Estimated by a model fitted to DFT

{"formula": "cubic NbN(100) grown on MgCl₂(0001)", "xc": "ML-r²SCAN+rVV10", "remark": "this method failed a lab check: work of separation", "ideal work of separation (W_sep) [J m⁻²]": 0.38}
{"formula": "CoAl(110) grown on ZrRh₃(111)", "xc": "ML-r²SCAN+rVV10", "ideal work of separation (W_sep) [J m⁻²]": 4.42}
{"formula": "hexagonal MoTe₂(0001) grown on 6H SiC(0001)A", "xc": "ML-r²SCAN+rVV10", "ideal work of separation (W_sep) [J m⁻²]": 0.61}
{"formula": "FePt(001) grown on Bi₂S₃(100)", "xc": "ML-r²SCAN+rVV10", "remark": "this method failed a lab check: work of separation", "ideal work of separation (W_sep) [J m⁻²]": 2.14}
{"formula": "Fe₃C(110) grown on CrB₄(001)", "xc": "ML-r²SCAN+rVV10", "ideal work of separation (W_sep) [J m⁻²]": 4.4}
{"formula": "CaZn₂As₂(0001) grown on Rb₂TeCl₆(111)", "xc": "ML-r²SCAN+rVV10", "ideal work of separation (W_sep) [J m⁻²]": 0.35}
{"formula": "Pm-3m ScPt3(111) on Pm-3m SrHg(100)", "xc": "ML-r²SCAN+rVV10", "ideal work of separation (W_sep) [J m⁻²]": 2.53}
{"formula": "CuAu(101) on an Al-terminated LiAlO₂(101) substrate", "xc": "ML-r²SCAN+rVV10", "remark": "this method failed a lab check: a work of adhesion's change between two substrates", "separation work [J m⁻²]": 1.17}
{"formula": "BaCu₂O₂(001) grown on KH(100)", "xc": "ML-r²SCAN+rVV10", "ideal work of separation (W_sep) [J m⁻²]": 1.24}
{"formula": "Bi₂MoO₆(100) grown on LaCuOS(001)", "xc": "ML-r²SCAN+rVV10", "ideal work of separation (W_sep) [J m⁻²]": 0.85}
{"formula": "ScRh₃(111) grown on ScAs(100)", "xc": "ML-r²SCAN+rVV10", "ideal work of separation (W_sep) [J m⁻²]": 2.51}
{"formula": "Fm-3m Co2MnGa(110) on P4/nmm LaOF(100)", "xc": "ML-r²SCAN+rVV10", "remark": "this method failed a lab check: work of separation", "ideal work of separation (W_sep) [J m⁻²]": 1.54}
{"formula": "RbH(110) grown on BiScO₃(010)", "xc": "ML-r²SCAN+rVV10", "ideal work of separation (W_sep) [J m⁻²]": 1.23}
{"formula": "Na₂PtO₂(010) grown on SnSe(010) [Cmcm]", "xc": "ML-r²SCAN+rVV10", "ideal work of separation (W_sep) [J m⁻²]": 0.65}
{"formula": "P42/mnm CoGa3(001) on P21/c Co2Al9(001)", "xc": "ML-r²SCAN+rVV10", "ideal work of separation (W_sep) [J m⁻²]": 3.28}
{"formula": "In(001) grown on PrBr₃(101̄0)", "xc": "ML-r²SCAN+rVV10", "remark": "this method failed a lab check: work of separation", "ideal work of separation (W_sep) [J m⁻²]": 0.21}
{"formula": "Ir(001) on a Nb-terminated NbB₂(0001) substrate", "xc": "ML-r²SCAN+rVV10", "remark": "this method has passed no lab check, and failed one on pairs that react", "separation work [J m⁻²]": 7.17}
{"formula": "NbAu₂(101̄1) grown on ScAlN₂(110) [wurtzite (10-10)]", "xc": "ML-r²SCAN+rVV10", "remark": "this method failed a lab check: work of separation", "ideal work of separation (W_sep) [J m⁻²]": 2.66}
{"formula": "R-3m Ba3P2O8(0001) on P-3m1 BaMg2Sb2(0001)", "xc": "ML-r²SCAN+rVV10", "ideal work of separation (W_sep) [J m⁻²]": 0.53}
{"formula": "Fd-3m ZrW2(110) on Cmcm NbB(111)", "xc": "ML-r²SCAN+rVV10", "ideal work of separation (W_sep) [J m⁻²]": 5.97}
{"formula": "CaI₂(0001) grown on MgAl₂Se₄(0001)", "xc": "ML-r²SCAN+rVV10", "ideal work of separation (W_sep) [J m⁻²]": 0.17}
{"formula": "Ca₃AsN(100) grown on ZrSe₃(001)", "xc": "ML-r²SCAN+rVV10", "ideal work of separation (W_sep) [J m⁻²]": 0.97}
{"formula": "AlPO₄(101̄0) grown on ScBO₃(101̄1)", "xc": "ML-r²SCAN+rVV10", "ideal work of separation (W_sep) [J m⁻²]": 1.65}
{"formula": "Au(111) on a V₂C(111) substrate", "xc": "ML-r²SCAN+rVV10", "remark": "this method has passed no lab check, and failed one on pairs that react", "separation work [J m⁻²]": 2.91}
{"formula": "DyCl₃(010) grown on Ag₅SbS₄(110)", "xc": "ML-r²SCAN+rVV10", "ideal work of separation (W_sep) [J m⁻²]": 0.17}
{"formula": "I4/mmm Na2HgO2(001) on P43212 Y2Ge2O7(001)", "xc": "ML-r²SCAN+rVV10", "ideal work of separation (W_sep) [J m⁻²]": 0.88}
{"formula": "BaWO₄(001) grown on cubic ZnS(100)", "xc": "ML-r²SCAN+rVV10", "ideal work of separation (W_sep) [J m⁻²]": 0.79}
{"formula": "Na(110) on LaOBr(001) (matlockite structure)", "xc": "ML-r²SCAN+rVV10", "remark": "this method failed a lab check: a work of adhesion's change between two substrates", "separation work [J m⁻²]": 0.28}
{"formula": "TmTl(110) grown on Ag₂BaS₂(0001)", "xc": "ML-r²SCAN+rVV10", "remark": "this method failed a lab check: work of separation", "ideal work of separation (W_sep) [J m⁻²]": 1.52}
{"formula": "Ni₃N(0001) grown on SmSF(001)", "xc": "ML-r²SCAN+rVV10", "remark": "this method failed a lab check: work of separation", "ideal work of separation (W_sep) [J m⁻²]": 1.98}
{"formula": "PrHg(110) grown on LaRh₂(110)", "xc": "ML-r²SCAN+rVV10", "ideal work of separation (W_sep) [J m⁻²]": 2.87}
{"formula": "ErAs(100) grown on Si₃Ge(210) [diamond structure (310)]", "xc": "ML-r²SCAN+rVV10", "remark": "this method failed a lab check: work of separation", "ideal work of separation (W_sep) [J m⁻²]": 1.24}